Note: every value here is a machine-learned estimate of the named method's result; none was calculated or measured. Some random noise has been added.

The estimated hybrid DFT (HSE06) functional places the binding energy of the added interstitial for a vacancy with three Al on neighbouring lattice sites in Si-I with fluorine at an interstitial site attached (remark: all defects neutral) at 3.40 eV.
The short answer is that the estimated r2SCAN+rVV10 relaxed work of separation (cost per unit area of detaching the film, with the impurity on the more favourable face) for Ni(001) on MgO(001) (rock salt type) with 13.9 atoms/nm² of chlorine where the two meet (remark: this method failed a lab check: a work of adhesion's change between two substrates) is about 0.6 J/m2.
Result for an interface holding 4.8 atoms/nm² of hydrogen between Au(111) and Ti-terminated Ti$_2$SC(0001) (211 MAX type) (remark: this method has passed no lab check, and failed one on pairs that react), estimated r2SCAN+rVV10 level, relaxed adhesion energy (work per area to split the interface, minimized over which surface keeps the impurity): 2.9 J/m2.
Within estimated DFT (r2SCAN), the segregation energy (dopant energy at the best interface site minus that inside the semiconductor) for a substitutional beryllium atom sitting between the NiP (relaxed from COD 1537574) film and the Si(110) surface (remark: an idealized interface) comes to -2.3 eV.
With exchange and correlation described by estimated hybrid DFT (HSE06), the binding energy (positive if they attract) (between neutral defects) for As on N's site next to Cr on Ga's site in wurtzite GaN (P63mc) is about 1.1 eV.
